{"formula": "Na4LaCe3MgS9", "sg": "C2", "xc": "ML-r2SCAN", "ρ [g/cm^3]": 3.64}
{"formula": "Ir₂AgSn", "sg": "Fm-3m", "xc": "ML-r2SCAN", "ρ [g/cm^3]": 15.8}
{"formula": "Sr₉Ca₆Nb₁₀Si₂₀", "sg": "C2/m", "xc": "ML-r2SCAN", "ρ [g/cm^3]": 4.04}
{"formula": "Zr₂Hf₂SbAs", "sg": "I4mm", "xc": "ML-r2SCAN", "ρ [g/cm^3]": 9.7}
{"formula": "La2Ni4Zn3P", "sg": "P-4m2", "xc": "ML-r2SCAN", "ρ [g/cm^3]": 7.38}
{"formula": "Sb₉As₃P₃S", "sg": "Pmm2", "xc": "ML-r2SCAN+rVV10", "ρ [g/cm^3]": 5.91}
{"formula": "Ba₆RhSn₂Ag", "sg": "R3", "xc": "ML-r2SCAN", "ρ [g/cm^3]": 4.99}
{"formula": "Ba₂CdO₃", "sg": "C2/c", "xc": "ML-PBEsol", "ρ [g/cm^3]": 6.52}
{"formula": "RbScHf₂Se₆", "sg": "P-31m", "xc": "ML-r2SCAN+rVV10", "ρ [g/cm^3]": 5.26}
{"formula": "K₃Na₉In₄Cl₂₄", "sg": "P-31c", "xc": "ML-r2SCAN+rVV10", "ρ [g/cm^3]": 2.57}
{"formula": "Ta3Mg2", "sg": "Immm", "xc": "ML-r2SCAN", "ρ [g/cm^3]": 10.3}
{"formula": "TiMo₂As₂Ir", "sg": "Pmmm", "xc": "ML-r2SCAN", "ρ [g/cm^3]": 10.3}
{"formula": "Ga₆AsP₅", "sg": "C2", "xc": "ML-r2SCAN+rVV10", "ρ [g/cm^3]": 4.40}
{"formula": "Ag₂Al₂Se₃S", "sg": "C2", "xc": "ML-r2SCAN+rVV10", "ρ [g/cm^3]": 4.79}
{"formula": "SrNb₂Ir₂", "sg": "I4/mmm", "xc": "ML-r2SCAN", "ρ [g/cm^3]": 10.4}
{"formula": "Au₅Sb₇", "sg": "P-3m1", "xc": "ML-r2SCAN", "ρ [g/cm^3]": 10.3}